These notes report only estimates from a machine-learned model of what the named methods would give, not calculations or measurements. Some random noise has been added.

For a film of Pt$_{3}$Sn(111) on TiC(001) with an amount of N equivalent to 0.90 ML at the interface (remark: this method has passed no lab check, and failed one on pairs that react), the ML-predicted r2SCAN+rVV10 relaxed adhesion energy (work per area to split the interface, minimized over which surface keeps the impurity) is 0.8 J/m².
The value we adopt for the ML-predicted r²SCAN relaxed work of adhesion of the Rh(001)/rutile-type TiO$_{2}$(110) interface after the addition of 1.4e15 atoms/cm² of N (remark: not checked against measurements) is 0.1 J/m².
Density functional theory with ML-predicted r2SCAN+rVV10 puts the relaxed separation work (lower of the values for leaving the impurity on the film or on the substrate) for the interface between Ru(0001) and BiOCl(001) containing 1/2 ML of Mg (remark: this method failed a lab check: a work of adhesion's change between two substrates) at about 1.2 J/m².
The ML-predicted r2SCAN+rVV10 prediction for the separation energy per unit area (after relaxation, impurity kept on the side that minimizes the energy) of the Sn(100)-on-Ti-terminated Ti$_{5}$Si$_{3}$(0001) interface carrying 13.9 atoms of Cl per square nanometre (remark: this method has passed no lab check, and failed one on pairs that react) is 0.30 J/m².
Modelling Re(0001) on tetragonal zirconia-type HfO$_{2}$(101) with H at an areal density of 4.5 nm^-2 where the two meet (remark: this method failed a lab check: a work of adhesion's change between two substrates) with ML-predicted r2SCAN+rVV10, one finds that the relaxed separation work (lower of the values for leaving the impurity on the film or on the substrate) is 1.2 J/m².
The ML-predicted r2SCAN+rVV10 separation energy per unit area (after relaxation, impurity kept on the side that minimizes the energy) for the Ga(010)/Nb$_{2}$O$_{5}$(111) boundary decorated with H at an areal density of 6.0 nm^-2 (remark: this method failed a lab check: a work of adhesion's change between two substrates) is about 0.70 J/m².
For B-terminated ZrB$_{2}$(0001) covered first with 12.6 atoms of S per square nanometre and then with RuAl(110) (remark: this method has passed no lab check, and failed one on pairs that react), we find the ML-predicted r2SCAN+rVV10 impurity-modified work of separation to be about 1.1 J/m².
Evaluating the relaxed adhesion energy (work per area to split the interface, minimized over which surface keeps the impurity) for Ta(110) deposited over H at a dose of 7.8e14 cm^-2 on MoN(10-10) (remark: not checked against measurements) with ML-predicted r²SCAN gives about 2.4 J/m².
For CuZn(110)/baddeleyite-type HfO$_{2}$(111) with Cl at a dose of 1.2e15 cm^-2 between film and substrate (remark: not checked against measurements), ML-predicted r²SCAN gives the separation energy per unit area (after relaxation, impurity kept on the side that minimizes the energy) as 0.29 J/m².
The value we adopt for the ML-predicted r2SCAN+rVV10 interfacial work of separation of Sb(0001) deposited over F at a coverage of 0.71 ML on La$_{2}$O$_{3}$(0001) (remark: this method failed a lab check: a work of adhesion's change between two substrates) is 0.79 J/m².
Question: For bixbyite-type In$_{2}$O$_{3}$(110) covered first with B impurities at 4.1e14 cm⁻² and then with CuPd(110) (remark: not checked against measurements), what is the relaxed separation work in ML-predicted r²SCAN? Answer: 2.3 J/m².
Method: ML-predicted r2SCAN+rVV10; property: work of separation (relaxed separated slabs minus the joined interface, per unit area, with the impurity on its preferred side); structure: In(101)/NiSi$_{2}$(110) with F impurities at 1.3e15 cm⁻² between film and substrate (remark: this method has passed no lab check, and failed one on pairs that react); value: about 0.7 J/m².
